According to ML-DFT-HSE06, a Sr_O center in orthorhombic GaNO2Zn2 (No. 36) (remark: further charges may be stable) has a transition level ε(1+/0) measured from the VBM of 2.14 eV.